# Neural-network predictions for real and hypothetical materials (not first-principles results)

ML-r2SCAN with HSE06 band edges run on cubic Na2Se (space group Fm-3m, #225), Na_i defect (remark: further charges may be stable) finished: (+1/0) donor level above the valence band = 2.94 eV
ML-DD-RSH-CAM run on CaCuNdS3 (space group Cmcm), S vacancy (remark: further charges may be stable; 4f levels left out) finished: (+1/0) donor level above the valence band = 1.88 eV
ML-r2SCAN with HSE06 band edges run on tetragonal Ag2BeGeS4 (space group I-4, #82), Sb_Ge defect (remark: further charges may be stable) finished: (+1/0) donor level above the valence band = 1.43 eV
ML-r2SCAN with HSE06 band edges run on PrYP10O28 (space group P-1), Cl on O's site (remark: further charges may be stable; 4f levels left out) finished: (+1/0) donor level above the valence band = 4.17 eV
ML-r2SCAN with HSE06 band edges run on cubic TiFeRuSi (space group F-43m, #216), As_Si defect (remark: further charges may be stable) finished: (+1/0) donor level above the valence band = 1.31 eV
ML-r2SCAN+rVV10 with HSE06 band edges run on orthorhombic ZrNI (space group Pmc21, #26), I_i defect (remark: further charges may be stable) finished: (+1/0) donor level above the valence band = 0.96 eV
ML-r2SCAN with HSE06 band edges run on monoclinic CaV2O6 (space group C2/m, #12), Nd_Ca defect (remark: further charges may be stable; 4f levels left out) finished: (+1/0) donor level above the valence band = 3.49 eV
ML-DD-RSH-CAM run on orthorhombic BaTi4O9 (space group Pmmn, #59), Cl_O defect (remark: further charges may be stable) finished: (+1/0) donor level above the valence band = 4.20 eV
ML-DD-RSH-CAM run on rhombohedral Ba3SrZn2W2O12 (space group R3m, #160), La_Ba defect (remark: further charges may be stable) finished: (+1/0) donor level above the valence band = 4.71 eV
ML-r2SCAN with HSE06 band edges run on cubic perovskite SrSiO3, N_O defect (remark: further charges may be stable) finished: (+1/0) donor level above the valence band = 1.25 eV
ML-r2SCAN with HSE06 band edges run on orthorhombic CaZrO3 (space group Pnma, #62), Nb_Zr defect (remark: further charges may be stable) finished: (+1/0) donor level above the valence band = 4.45 eV
ML-HSE06 run on tetragonal Sr2GaSbO6 (space group I4/m, #87), Er_Ga defect (remark: further charges may be stable; 4f levels left out) finished: (+1/0) donor level above the valence band = 0.27 eV
ML-HSE06 run on hexagonal Zn3TeSe2 (space group P-6, #174), Cl_Se defect (remark: further charges may be stable) finished: (+1/0) donor level above the valence band = 2.06 eV
ML-DD-RSH-CAM run on cubic InGa3N4 (space group P-43m, #215), Si_Ga defect (remark: further charges may be stable) finished: (+1/0) donor level above the valence band = 2.38 eV
ML-HSE06 run on monoclinic Ba2CaCr3O12 (space group Cm, #8), Va_O defect (remark: further charges may be stable) finished: (+1/0) donor level above the valence band = 3.74 eV
ML-HSE06 run on tetragonal ZnZrN2 (space group I-42d, #122), Va_N defect (remark: further charges may be stable) finished: (+1/0) donor level above the valence band = 2.57 eV
ML-HSE06 run on corundum-type Mg4Nb2O9, W_Nb defect (remark: further charges may be stable) finished: (+1/0) donor level above the valence band = 4.11 eV
ML-DD-RSH-CAM run on orthorhombic Al4CO4 (space group Cmc21, #36), Ge_Al defect (remark: further charges may be stable) finished: (+1/0) donor level above the valence band = 5.21 eV
ML-r2SCAN with HSE06 band edges run on tetragonal Sr3SnO5 (space group I4/mcm, #140), Va_O defect (remark: further charges may be stable) finished: (+1/0) donor level above the valence band = 3.10 eV
ML-r2SCAN with HSE06 band edges run on orthorhombic BaBe3O4 (space group Cmmm, #65), N_O defect (remark: further charges may be stable) finished: (+1/0) donor level above the valence band = 0.95 eV
ML-r2SCAN with HSE06 band edges run on tetragonal SrLaAlS4 (space group P4/nbm, #125), Na_Sr defect (remark: further charges may be stable) finished: (+1/0) donor level above the valence band = 0.39 eV
ML-r2SCAN with HSE06 band edges run on orthorhombic CuGa3O6 (space group Pna21, #33), Si_Ga defect (remark: further charges may be stable) finished: (+1/0) donor level above the valence band = 1.97 eV
ML-r2SCAN with HSE06 band edges run on orthorhombic K2Cd3GeAs4 (space group Ibam, #72), Cd_K defect (remark: further charges may be stable) finished: (+1/0) donor level above the valence band = 0.56 eV
ML-HSE06 run on CaAlAsSe (space group R3m), Se on As's site (remark: further charges may be stable) finished: (+1/0) donor level above the valence band = 2.17 eV